Properties predicted by machine learning for known or invented materials (not calculations).

Q: What does ML-r2SCAN meta-GGA give for Ir2RhZn3 (space group Cmmm, #65)?
A: The worst-axis ρ_0λ is 9 ×10⁻¹⁶ Ω m².

Q: What does ML-r2SCAN meta-GGA give for CrPt12Sb3 (space group P4/mmm, #123)?
A: The worst-axis ρ_0λ is 38 ×10⁻¹⁶ Ω m².

Q: What does ML-r2SCAN meta-GGA give for Ru2CoAu9 (space group P4/mmm, #123)?
A: The worst-axis ρ_0λ is 21 ×10⁻¹⁶ Ω m².

Q: What does ML-r2SCAN meta-GGA give for Hf4Ag4Bi7As (space group P-3m1, #164)?
A: The worst-axis ρ_0λ is 56 ×10⁻¹⁶ Ω m².